Estimated by a model fitted to DFT

ML-estimated HSE06 run on monoclinic HfO₂, titanium-hydrogen pair (Ti_Hf–Hᵢ) finished: binding energy (energy released on pairing) for Ti_Hf[−2] + Hᵢ[−1] → (Ti_Hf-Hᵢ)[−3] = -0.36 eV
surrogate HSE06 run on GaN, potassium-molybdenum pair (K_Ga–Mo_Ga) finished: binding energy (energy released on pairing) for neutral pair from neutral constituents = 3.66 eV